# Predictions of a model fitted to DFT for known or invented materials (not first-principles results)

[ML-r²SCAN] CsRbZnTiO4 (space group I-4), (114) face: surface energy σ = 0.62 J/m^2
[ML-r²SCAN] body-centered cubic vanadium metal, dilute-limit La incorporation: enthalpy of solution from the pure element = 3.38 eV
[ML-r²SCAN+rVV10] KF (100)/ScAl3 (111) interface (remark: this method failed a lab check): work of separation per unit area = 0.54 J/m^2
[ML-r²SCAN+rVV10] C6H6BBrO2 (space group P-1): hole effective mass = 4.9 m₀
[an ML model of a dielectric-dependent hybrid + SOC] LaGa0.5Lu0.5O3/NaTaO3 (substrate: SrSn0.5Ti0.5O3(001)) (remark: this method failed a lab check): conduction band offset of NaTaO3 with respect to LaGa0.5Lu0.5O3 = -2.79 eV
[ML-r²SCAN with HSE06 band edges] Mg4PdS5 (space group I-4m2), Pd antisite on the S site (Pd_S) (remark: further charges may be stable): acceptor ionization energy (0/−1) = 1.62 eV
[ML-r²SCAN] Ba3N2Al7 (space group R-3m): plasma energy = 3.28 eV
[ML-r²SCAN+rVV10] RbTl2VSe4 (space group I-42m): conduction-band effective mass = 2.19 m₀
[ML-r²SCAN+rVV10] AgSc3As2S2 (space group P-4m2), (001) face, from the bulk band edges: ionization potential (IP) = 4.79 eV
[ML-r²SCAN] amorphous As46Os46Y8 oxide (remark: a learned potential made the glass): energy of formation (E_form) = -1.92 eV per atom
[ML-DD-r²SCANH with spin-orbit coupling] Te2Se3S3O2 (space group P2221): predicted bandgap = 2.18 eV
[ML-r²SCAN] HfTiRe4W2N12 (space group Cc): κL (avg., isotopically pure, 300 K, r2SCAN-BTE) = 18.7 W/m·K
[ML-HSE06 + SOC] InGaAs (In content 43.75%)/Al0.25Ga0.75As0.5625P0.4375 (substrate: InP(001)) (remark: this method failed a lab check): valence band offset of In0.4375Ga0.5625As with respect to Al0.25Ga0.75As0.5625P0.4375 = 0.06 eV
[ML-r²SCAN+rVV10 with HSE06 band edges] BeF2 (10-10)/Bi2Te3 (0001) interface: valence band offset of BeF2 with respect to Bi2Te3 = -6.38 eV
[ML-r²SCAN+rVV10 with HSE06 band edges] TiSi (001) on an InGaN2 (110) [wurtzite (10-10)] substrate, coincidence cell 4 (remark: this method failed a lab check): electron injection barrier = -0.28 eV
[ML-r²SCAN+rVV10] Al2SiS (space group I-42d), (001) surface: surface energy σ = 1.12 J/m^2
[ML-r²SCAN] Fe6InSn (space group P4/mmm), (111) face: surface energy σ = 1.57 J/m^2
[ML-r²SCAN] FeRhPdZn (space group F-43m): bulk elastic modulus = 189 GPa
[ML-r²SCAN+rVV10 with HSE06 band edges] VIr3 (100) on a monoclinic HfO2 (10-1) substrate (remark: this method failed a lab check): electron injection barrier = 2.10 eV
[ML-HSE] germanium-antimony-tellurium-selenium glass (28 at.% Ge, 7 at.% Sb, 58 at.% Te and 7 at.% Se) (remark: a learned potential made the glass): predicted bandgap energy with band tails omitted = 1.28 eV
[ML-r²SCAN] La4Hf2SnO12 (space group R-3): electronic part of the relative permittivity (εel) = 4.39
[ML-HSE] CuMg30GaO32 (space group P4/mmm): electronic part of the relative permittivity (εel) = 3.01
[ML-r²SCAN] HfGe/α-Ga2O3 (0001) Schottky junction: interfacial energy = -3.32 J/m^2
[ML-r²SCAN] Mg3Zn2Te5 (space group Cm): hole effective mass = 0.81 m₀